{"compound": "Si0.09375Ge0.90625/Si0.875Sn0.125, pseudomorphic on Ge(001)", "method": "ML-HSE06+SOC", "remark": "this method failed a lab check", "conduction-band edge of Si0.875Sn0.125 above that of Si0.09375Ge0.90625 [eV]": -0.5}
{"compound": "In0.375Ga0.625P/In0.0625Al0.875Ga0.0625P, pseudomorphic on GaAs(001)", "method": "ML-HSE06+SOC", "remark": "this method failed a lab check", "conduction-band edge of In0.0625Al0.875Ga0.0625P above that of In0.375Ga0.625P [eV]": -0.4}